Estimates for ideal, clean interfaces

NiAs(10-10) (P63/mmc)/Ta3Al2C(110) (P4132) junction by ML-estimated r²SCAN+rVV10 => separation work 2.91 J m⁻²
Li(110) on LaGaO3(010) (orthorhombic perovskite structure) by ML-estimated r²SCAN+rVV10 (remark: this method failed a lab check: a work of adhesion's change between two substrates) => ideal work of separation (W_sep) 3.24 J m⁻²
scheelite-type LiYF4(112) with a Rh(111) overlayer by ML-estimated r²SCAN+rVV10 (remark: this method failed a lab check: a work of adhesion's change between two substrates) => ideal work of separation (W_sep) 0.59 J m⁻²
AlInAs2(100) (P-4m2) [zincblende (110)]/BaSnO3(100) (Pm-3m) junction by ML-estimated r²SCAN+rVV10 => separation work 1.69 J m⁻²
RbF(100) (Fm-3m)/Cu2ZnGeSe4(101) (I-42m) junction by ML-estimated r²SCAN+rVV10 => separation work 0.24 J m⁻²
rock salt-type VN(001) with a Ba(110) overlayer by ML-estimated r²SCAN+rVV10 (remark: this method has passed no lab check, and failed one on pairs that react) => ideal work of separation (W_sep) 1.33 J m⁻²
Nb2O5(100) (C2/c)/MoTe2(0001) (P63/mmc) junction by ML-estimated r²SCAN+rVV10 => separation work 0.31 J m⁻²
HgI2(001) (P42/nmc)/ZrO2(111) (Fm-3m) junction by ML-estimated r²SCAN+rVV10 => separation work 0.26 J m⁻²
Pm-3m NdCd(100) on Fd-3m Si(100) by ML-estimated r²SCAN+rVV10 (remark: this method failed a lab check: work of separation) => separation work 3.77 J m⁻²
TiAl(110) (P4/mmm)/YPd3(100) (Pm-3m) junction by ML-estimated r²SCAN+rVV10 => separation work 4.87 J m⁻²
Ta2C(01-11) (P-3m1)/Ti(10-11) (P63/mmc) junction by ML-estimated r²SCAN+rVV10 => separation work 4.52 J m⁻²
MgO(100) (Fm-3m)/CaGe2O5(100) (P-1) junction by ML-estimated r²SCAN+rVV10 => separation work 0.6 J m⁻²
Pd2Si(10-10) (P-62m)/MgCN2(01-12) (R-3m) junction by ML-estimated r²SCAN+rVV10 (remark: this method failed a lab check: work of separation) => separation work 0.61 J m⁻²
Nb4N5(100) (I4/m)/Th2N2Te(101) (I4/mmm) junction by ML-estimated r²SCAN+rVV10 (remark: this method failed a lab check: work of separation) => separation work 2.05 J m⁻²
Co2MnSi(110) (Fm-3m)/PtSn(10-10) (P63/mmc) junction by ML-estimated r²SCAN+rVV10 => separation work 2.58 J m⁻²
Nb3Ge(111) (Pm-3n)/WS2(0001) (P63/mmc) junction by ML-estimated r²SCAN+rVV10 (remark: this method failed a lab check: work of separation) => separation work 1.17 J m⁻²
Co2MnGa(100) (Fm-3m)/ZnSb(010) (Pbca) junction by ML-estimated r²SCAN+rVV10 (remark: this method failed a lab check: work of separation) => separation work 2.49 J m⁻²
ZrW2(110) (Fd-3m)/La2TiO5(001) (Pnma) junction by ML-estimated r²SCAN+rVV10 (remark: this method failed a lab check: work of separation) => separation work 2.35 J m⁻²
Pmmn TaNi3(010) on Pm-3m LaMg(110) by ML-estimated r²SCAN+rVV10 => separation work 3.6 J m⁻²
cubic perovskite-type SrMoO3(110) with a Co(0001) overlayer by ML-estimated r²SCAN+rVV10 (remark: this method has passed no lab check, and failed one on pairs that react) => ideal work of separation (W_sep) 2.04 J m⁻²
TiRe(110) (Pm-3m)/InAs(100) (F-43m) junction by ML-estimated r²SCAN+rVV10 (remark: this method failed a lab check: work of separation) => separation work 3.17 J m⁻²
Pm-3m FeNi3(100) on P42/mmc PtS(110) by ML-estimated r²SCAN+rVV10 (remark: this method failed a lab check: work of separation) => separation work 3.02 J m⁻²
fluorite-type NiSi2(110) with a CuAu(101) overlayer by ML-estimated r²SCAN+rVV10 (remark: this method has passed no lab check, and failed one on pairs that react) => ideal work of separation (W_sep) 2.47 J m⁻²
Ba4Ta2O9(0001) (P63/m)/ZrO2(111) (Fm-3m) junction by ML-estimated r²SCAN+rVV10 => separation work 0.4 J m⁻²
Cmcm Gd3NbO7(010) on I41/a CaWO4(001) by ML-estimated r²SCAN+rVV10 => separation work 1.13 J m⁻²
Fd-3m TiW(111) [bcc (111)] on Fd-3m ZrMo2(100) by ML-estimated r²SCAN+rVV10 => separation work 5.07 J m⁻²
Pm-3m Ni3Ge(111) on P63/mmc Na3As(0001) by ML-estimated r²SCAN+rVV10 (remark: this method failed a lab check: work of separation) => separation work 0.9 J m⁻²
ScPt(110) (Pm-3m)/Mo2C(010) (Pbcn) junction by ML-estimated r²SCAN+rVV10 => separation work 3.4 J m⁻²
Fm-3m Ni(111) on Immm Sr2PdO3(001) by ML-estimated r²SCAN+rVV10 (remark: this method failed a lab check: work of separation) => separation work 0.88 J m⁻²
Co(111) (Fm-3m)/Si(111) (Fd-3m) junction by ML-estimated r²SCAN+rVV10 (remark: this method failed a lab check: work of separation) => separation work 3.48 J m⁻²
Li2AgSb(100) (F-43m)/LiI(100) (Fm-3m) junction by ML-estimated r²SCAN+rVV10 => separation work 0.34 J m⁻²
Nb3Se4(10-10) (P63/m)/TiAlN2(001) (P4/mmm) [rock salt (100)] junction by ML-estimated r²SCAN+rVV10 => separation work 1.63 J m⁻²